Machine-learning estimates, not calculations

ML-estimated r2SCAN+rVV10 run on Pnma Ir2Si(010) on Pm-3m TlCl(110) (remark: this method failed a lab check: work of separation) finished: ideal work of separation (W_sep) = 0.9 J m⁻²
ML-estimated r2SCAN+rVV10 run on Pt2Ge(10-10) [P-62m]/SrTiN2(001) [P4/nmm] junction (remark: this method failed a lab check: work of separation) finished: ideal work of separation (W_sep) = 1.4 J m⁻²
ML-estimated r2SCAN+rVV10 run on HoTe(100) [Fm-3m]/NbTe4(100) [P4/mcc] junction finished: ideal work of separation (W_sep) = 0.8 J m⁻²
ML-estimated r2SCAN+rVV10 run on P63/mmc Ti2AlN(10-10) on P63/mmc Zr(10-10) finished: ideal work of separation (W_sep) = 2.8 J m⁻²
ML-estimated r2SCAN+rVV10 run on Ti3AlN(110) [Pm-3m]/LaInO3(100) [Pnma] junction (remark: this method failed a lab check: work of separation) finished: ideal work of separation (W_sep) = 3.7 J m⁻²
ML-estimated r2SCAN+rVV10 run on Pmn21 Cu2ZnSiS4(010) on F-43m CdSe(110) finished: ideal work of separation (W_sep) = 0.6 J m⁻²
ML-estimated r2SCAN+rVV10 run on LiGa(111) [Fd-3m]/Pd3Te2(021) [Cmcm] junction finished: ideal work of separation (W_sep) = 1.8 J m⁻²
ML-estimated r2SCAN+rVV10 run on Ti3AlN(110) [Pm-3m]/Pt2Ge3(100) [Pnma] junction finished: ideal work of separation (W_sep) = 4.6 J m⁻²